Rough figures, taken from calculations and perturbed at random.

Approximate PBE0 puts the charge-state transition level (+1/-1) referenced to the VBM for interstitial H in wurtzite AlN (P63mc) at about 3.93 eV.
Property: charge-state transition level (-2/-3) referenced to the VBM; system: a nitrogen vacancy defect in aluminium nitride (remark: at or just beyond a band edge in HSE06); approximate HSE06 value: 5.95 eV.
The charge-state transition level (+1/-1) referenced to the VBM that approximate r2SCAN assigns to a hafnium substitutional on gallium adjacent to an oxygen self-interstitial in monoclinic gallium sesquioxide is 1.70 eV.
According to approximate PBE0, the charge-state transition level (+3/+1) referenced to the VBM for a vacancy of O next to interstitial H in α-quartz SiO2 (P3221) (remark: v_O–H_i(+3) is lower with its parts further apart; v_O–H_i(+3) may not be converged) equals about 1.19 eV.
Method: approximate r2SCAN; property: charge-state transition level (+1/0) referenced to the VBM; structure: P on Ge's site next to P on Ge's site in zinc-blende SiGe (F-43m, an ordered alloy) (remark: P_Ge–P_Ge(0) can rearrange into a lower defect; P_Ge–P_Ge can rearrange into a lower defect); value: 0.8 eV.
Note on interstitial O in bixbyite In2O3 (Ia-3): charge-state transition level (0/-2) referenced to the VBM with approximate PBE0 is about 3.17 eV.
Approximate r2SCAN charge-state transition level (-1/-3) referenced to the VBM for a germanium substitutional on zirconium adjacent to a scandium substitutional on zirconium in baddeleyite (zirconium(IV) oxide): 3.12 eV.
If you need the charge-state transition level (-1/-3) referenced to the VBM for a nitrogen substitutional on oxygen adjacent to an oxygen vacancy defect in ferroelectric orthorhombic hafnium(IV) oxide (remark: a level of N_O–v_O may be missing), approximate HSE06 gives 5.89 eV.
With the approximate PBE0 functional, the charge-state transition level (-2/-4) referenced to the VBM for a zirconium vacancy defect in ordered Hf₀.₅Zr₀.₅O₂ (Pc, an ordered alloy) (remark: v_Zr can rearrange into a lower defect) works out to about 1.84 eV.
In this work, the charge-state transition level (+2/+1) referenced to the VBM for a carbon substitutional on nitrogen adjacent to a boron vacancy defect in h-boron nitride (P6₃/mmc) (remark: C_N–v_B(+2) can rearrange into a lower defect; C_N–v_B(+1) can rearrange into a lower defect; C_N–v_B can rearrange into a lower defect) at the approximate HSE06 level is about 1.98 eV.
For an aluminum substitutional on zirconium adjacent to a strontium substitutional on hafnium in ordered Hf₀.₅Zr₀.₅O₂ (Pc, an ordered alloy) (remark: the host may rearrange around Al_Zr–Sr_Hf(-1)), the approximate PBE0 charge-state transition level (-1/-3) referenced to the VBM is 2.2 eV.
Applied to a gallium substitutional on hafnium adjacent to a hydrogen interstitial defect in ordered Hf₀.₅Zr₀.₅O₂ (Pc, an ordered alloy), approximate PBE0 gives the charge-state transition level (0/-2) referenced to the VBM as about 4.1 eV.
For reference, the approximate r2SCAN charge-state transition level (+2/+1) referenced to the VBM for an aluminum substitutional on gallium adjacent to an oxygen self-interstitial in indium gallium zinc oxide (P2/m, an ordered alloy) is -0.74 eV.
For an aluminum substitutional on silicon adjacent to an aluminum substitutional on silicon in disilicon dinitride oxide (Cmc2₁), the charge-state transition level (0/-1) referenced to the VBM at the approximate HSE06 level of theory is about 1.20 eV.
